Machine-learning estimates, not calculations

monoclinic hafnium dioxide, N_i–In_Hf by surrogate HSE06 => binding energy Eb (energy cost of separating the pair) for (In_Hf-N_i)^2+ formed from In_Hf^- + N_i^3+ 1.35 eV